Surrogate-model predictions for materials that may not exist.

When OInGe [Cmcm] is calculated with ML-r²SCAN, the imaginary part of the interband dielectric function at 0.75 eV is 4.56.
We ran ML-r²SCAN on Zr3V5Ge2As2P2 [P4mm] and found that its real dielectric function ε1(633 nm) is 1.7.
We ran ML-r2SCAN+U on Ca3V2O7 [P-1] and found that its bulk modulus (K) is 147 GPa.
When NbCsO₂F₂ [Amm2] is calculated with ML-r2SCAN0, the predicted direct gap Eg^dir is 5.79 eV.